Crystal & Symmetry & Functional & Elastic stiffness C13 [GPa] \\
\hline
CaBe$_{3}$Al & P2$_{1}$/m & ML-r2SCAN meta-GGA & 25 \\